Surrogate-model predictions

At the estimated r²SCAN+rVV10 level, the lanthanum (001)/β-silicon nitride-structured silicon nitride (10−10) interface (remark: this method failed its lab check) shows a W_sep of 2.24 J m-2. According to estimated r²SCAN+rVV10, P4/nmm PaAs2(001) on Pna21 ZnCl2(010) (remark: this method failed a lab check: work of separation) has a W_sep of 0.72 J m-2. According to estimated r²SCAN+rVV10, a gold (100)/niobium-germanium (100) stack has a W_sep of 3.59 J m-2. According to estimated r²SCAN+rVV10, a lanthanum monotelluride (100)/cubic germanium telluride (110) stack (remark: this method failed a lab check: work of separation) has a W_sep of 1 J m-2. At the estimated r²SCAN+rVV10 level, an indium bismuthide (001)/strontium manganite (100) stack (remark: this method failed a lab check: work of separation) shows a W_sep of 1.06 J m-2. According to estimated r²SCAN+rVV10, a ruthenium (10-11)/AlGaN2 (100) [wurtzite (11-20)] stack (remark: this method failed a lab check: work of separation) has a W_sep of 2.89 J m-2. At the estimated r²SCAN+rVV10 level, a Nb2B3 (010)/PtCoO2 (11-20) stack shows a W_sep of 4.4 J m-2. At the estimated r²SCAN+rVV10 level, a Bi3Se4 (0001)/thorium mononitride (100) stack shows a W_sep of 1.87 J m-2. At the estimated r²SCAN+rVV10 level, Fd-3m MgCu2(111) on Fm-3m Rb2O(111) (remark: this method failed a lab check: work of separation) shows a W_sep of 1.39 J m-2. According to estimated r²SCAN+rVV10, a barium calcium tungstate (110)/strontium hafnate (101) stack has a W_sep of 2.72 J m-2. At the estimated r²SCAN+rVV10 level, a niobium arsenide (101)/hafnium pentatelluride (010) stack shows a W_sep of 0.7 J m-2. At the estimated r²SCAN+rVV10 level, a ScPt (111)/potassium antimonide (0001) stack (remark: this method failed a lab check: work of separation) shows a W_sep of 0.86 J m-2. According to estimated r²SCAN+rVV10, a palladium monogermanide (101)/tetragonal molybdenum dioxide (001) stack has a W_sep of 1.42 J m-2. According to estimated r²SCAN+rVV10, I41/a BaWO4(101) on C2/m Ca3V2O8(100) has a W_sep of 0.99 J m-2. According to estimated r²SCAN+rVV10, a LuIr2 (111)/TiW (100) [bcc (100)] stack has a W_sep of 5.06 J m-2. At the estimated r²SCAN+rVV10 level, a LaZn (110)/LuNiSb (100) stack (remark: this method failed a lab check: work of separation) shows a W_sep of 1.95 J m-2. According to estimated r²SCAN+rVV10, Cmcm CrB(021) on R-3c InF3(01-12) (remark: this method failed a lab check: work of separation) has a W_sep of 2.14 J m-2. According to estimated r²SCAN+rVV10, a strontium cyanamide (01-12)/zinc-blende boron nitride (110) stack has a W_sep of 0.75 J m-2. According to estimated r²SCAN+rVV10, Pm-3m VRh3(100) on P63mc MgTe(11-20) (remark: this method failed a lab check: work of separation) has a W_sep of 2.06 J m-2. At the estimated r²SCAN+rVV10 level, a Co2MnSi (111)/Cu2MgSiSe4 (010) stack (remark: this method failed a lab check: work of separation) shows a W_sep of 1.88 J m-2. According to estimated r²SCAN+rVV10, a lanthanum monoselenide (100)/zinc orthostannate (001) [spinel (100)] stack (remark: this method failed a lab check: work of separation) has a W_sep of 2.16 J m-2. According to estimated r²SCAN+rVV10, a silicon disulfide (100)/InSbS3 (001) stack has a W_sep of 0.15 J m-2. According to estimated r²SCAN+rVV10, Fm-3m Co2FeSi(110) on R-3m CuAlO2(01-12) (remark: this method failed a lab check: work of separation) has a W_sep of 1.43 J m-2. At the estimated r²SCAN+rVV10 level, a HoTl (111)/tungsten disulfide (0001) stack (remark: this method failed a lab check: work of separation) shows a W_sep of 1.23 J m-2. At the estimated r²SCAN+rVV10 level, a CuAu3 (100)/titanium carbide (100) stack shows a W_sep of 2.54 J m-2. At the estimated r²SCAN+rVV10 level, a platinum silicide (101)/pentatitanium trisilicide (10-11) stack shows a W_sep of 3.76 J m-2. At the estimated r²SCAN+rVV10 level, P63/mmc MoTe2(0001) on Fdd2 PdF4(010) shows a W_sep of 1.04 J m-2. At the estimated r²SCAN+rVV10 level, an iron(II,III) oxide (111)/germanium (110) stack (remark: this method failed a lab check: work of separation) shows a W_sep of 1.31 J m-2. According to estimated r²SCAN+rVV10, Cmcm Y3Ge4(001) on Pmc21 ScAlN2(100) [wurtzite (11-20)] (remark: this method failed a lab check: work of separation) has a W_sep of 1.83 J m-2. At the estimated r²SCAN+rVV10 level, a hafnium dihydride (101)/zinc pyrovanadate (110) stack (remark: this method failed a lab check: work of separation) shows a W_sep of 2.02 J m-2. According to estimated r²SCAN+rVV10, a HfW2 (100)/Ir2Si (010) stack has a W_sep of 5.44 J m-2. At the estimated r²SCAN+rVV10 level, a palladium diantimonide (110)/LaMg2 (110) stack shows a W_sep of 2.81 J m-2.